1. non-crystalline Ge$_{0.17}$Sb$_{0.06}$Te$_{0.63}$Se$_{0.14}$: an ML model of a learned potential specific mass 5.28 g cm⁻³
2. Zn$_2$GeSiP$_4$ (space group I$\bar{4}$, #82), Al atom occupying a Ge lattice site ($\mathrm{Al_{Ge}}$), under the most favorable growth conditions for the defect: ML-r2SCAN with HSE06 band edges (remark: further charges may be stable) defect formation energy E^f for a mid-gap Fermi level -0.04 eV
3. amorphous Sc0.7Hf0.3O1.65 on InGaAs2: ML-r2SCAN with hybrid band edges (remark: a learned potential made the glass; this method failed a lab check) CBO (barrier for electrons) 2.84 eV
4. (121) ReLa$_4$ surface (space group I4/m, #87): ML-DFT (r2SCAN) E$_{vac}$ − E$_F$ 2.87 eV